Surrogate-model predictions

Fe_Al-Li_Al in w-AlN was studied in estimated HSE06, where its Eb for Fe_Al[-] + Li_Al[2-] → (Fe_Al-Li_Al)[3-] (isolated defects minus complex) equals -1.01 eV.